Predictions of a model fitted to DFT for known or invented materials (not first-principles results)

When Cu2BiLaO2S2 [P4mm] is calculated with ML-DFT (r2SCAN) (remark: without LO-TO splitting), the top optical phonon is 460 cm⁻¹.

We ran ML-r²SCAN+rVV10 on Zr3Ni2S6 [I-42d] (at 300 K) and found that its isotopically pure lattice thermal conductivity is 5 W/(m K).

We ran ML-HSE06 with spin–orbit coupling on Al0.5625Ga0.4375Sb/InP on InP(001) (remark: this method failed a lab check) and found that its electron barrier from the first layer into the second is -0.6 eV.

When Sb on Te's site in CdZn4Te4Se [Imm2] (in the growth that favours it most) is calculated with ML-r²SCAN+rVV10 with HSE06 band edges (remark: further charges may be stable), the formation energy with Fermi level in mid gap is 0.4 eV.

We ran ML-hybrid DFT (HSE06) on Ba3MgTa3V3O19 [Cm] and found that its estimated band gap is 4.1 eV.

We ran ML-DFT (r2SCAN) on largely disordered TiZn on amorphous HfO2 with 2 O/nm² between them (remark: a learned potential made the glass; this method failed a lab check) and found that its effective work function is 3.8 eV.

When amorphous Zr57La22Al21 oxide is calculated with ML-r²SCAN with HSE06's shift (remark: a learned potential made the glass; this method failed a lab check), the estimated Tauc gap is 5.3 eV.

We ran ML-DFT (r2SCAN) on GaSiO3 [P-31m] and found that its hole mass is 0.8 m_e.

When AgBa4Cs12Te2As2 [Pnma] is calculated with ML-DFT (r2SCAN), the plasma frequency is 1.0 eV.

We ran ML-DFT (r2SCAN) on Rh3Ni4Sc2 [Cmcm] and found that its plasma frequency is 3.4 eV.

When the Au2Ca2Sb (100) surface [Immm] is calculated with ML-DFT (r2SCAN), the adsorption energy of H by r2SCAN is -0.2 eV.

When Pt(111) on KCl(001) (rock salt structure) is calculated with ML-r²SCAN+rVV10 with HSE06 band edges, the electron barrier is 3.7 eV.

When NaSbO3/LaGaO3, strained to K0.5Ag0.5NbO3 (001) is calculated with an ML model of a dielectric-dependent hybrid with spin–orbit coupling (remark: this method failed a lab check), the hole barrier from the first layer into the second is -0.6 eV.

When amorphous In80P20 oxide is calculated with ML-DFT (r2SCAN) (remark: a learned potential made the glass), the static dielectric constant is 14.

We ran ML-DFT (r2SCAN) on SnAu2MgS4 [P2] and found that its energy of formation is -0.6 eV per atom.

We ran ML-HSE06 with spin–orbit coupling on Ge0.71875Si0.28125/Ge0.15625Si0.84375, strained to Si0.625Ge0.375 (001) (remark: this method failed a lab check) and found that its electron barrier from the first layer into the second is -0.4 eV.